Calculated results with some random noise added

β-Ga2O3, Ge occupying one Ga site in the first coordination shell of Ca at a site normally held by Ga by approximate HSE06 → pair binding energy (Ca_Ga(-1) + Ge_Ga(+1) → Ca_Ga–Ge_Ga(0)) 0.87 eV
wurtzite ZnO (space group P63mc), nearest-neighbor pair of S replacing an O atom and a S_O substitution by approximate HSE06 → fixed-charge binding energy (q = 0) 0.12 eV
4H-SiC, Mg_Si-V_Si complex by approximate HSE06 (remark: Mg_Si–v_Si can rearrange into a lower defect; v_Si can rearrange into a lower defect) → pair binding energy for a Fermi level at the valence band's top 1.3 eV
monoclinic HfO2, Al_Hf-Lu_Hf pair by approximate HSE06 (remark: the host may rearrange around Al_Hf–Lu_Hf(+1); a lower state of Al_Hf–Lu_Hf(+1) may be missing; the host may rearrange around Al_Hf(+1)) → energy lowering upon pairing, Al_Hf(+1) + Lu_Hf(0) → Al_Hf–Lu_Hf(+1) 1.81 eV